ML estimates (not simulated directly).

## Lu₁₄AmMn₁₄Tl₅S₃₉ (space group Cm)
ML-HSE06 results
estimated band gap: 2.0 eV

## InSeRuO₆ (space group P-31c)
ML-HSE06 results
estimated band gap: 1.6 eV

## YMnCuP2 (space group Pnma)
ML-HSE06 results
estimated band gap: 0.2 eV

## SrIrF₆ (space group R-3)
ML-HSE06 results
estimated band gap: 2.1 eV

## Sc₄Zr₃O₁₂ (space group P-1)
ML-DD-RSH-CAM with spin-orbit coupling results
estimated band gap: 7.0 eV

## NaBF₄ (space group P4/nbm)
ML-HSE06 results
estimated band gap: 10.3 eV

## MgNi₂Pb (space group Fm-3m)
ML-HSE06 results
estimated band gap: 0.0 eV

## Cu₆As₂Se (space group P4/nmm)
ML-HSE06 results
estimated band gap: 0.0 eV

## CsRbV₃MoF₁₂ (space group R-3m)
ML-HSE06 results
estimated band gap: 0.0 eV

## La12Ho2In3Ag3Sn2 (space group P63mc)
ML-HSE06 results
remark: 4f levels left out
estimated band gap: 0.0 eV

## NdYI₃Cl₃ (space group R3)
ML-HSE06 results
remark: 4f levels left out
estimated band gap: 4.3 eV

## NaLiMg₃Zn₃Be₄Sc₂Se₁₄ (space group Pm)
ML-HSEsol results
estimated band gap: 2.2 eV